Estimates, from a fitted model

ML-estimated band gap [eV]
Ag0.95Cu0.05CdAsS3: 2.06
rhombohedral As1.9Cr0.1S3 (space group #166): 1.85
ZnYb7CsO12: 4.06
Lu0.48Tb0.52VO4: 3.56
PdSrSI6O18: 2.10
W0.99Mo0.01Se2: 1.55
Hg1.85Cd0.15WO4: 2.81
La5Cr6O4S7: 0.85
orthorhombic Cd2Er2O5 (space group #33): 3.43
Bi1.8B0.2Se3: 0.66
KFe(MoO4)2: 2.23
Cd2TiB2Te5: 0.80
Sr0.97Ba0.03Cu2O2: 3.32
Ag3Rb3P2Cl12: 3.20
K3P2InS11: 2.71
MgTbK4SbP2: 1.10
TiAgSe2: 0.44
orthorhombic Rb2Ba0.04Zn0.96S2 (space group #72): 3.86
TaNa3O4: 4.69
AgGa0.7In0.3Te2: 1.18
Gd2SeI2O11: 4.36
CsHf0.2Mo1.8O6: 3.14
Cs2SnI0.06Br5.94: 3.00
In2Ta2Nb2Sr6O19: 3.86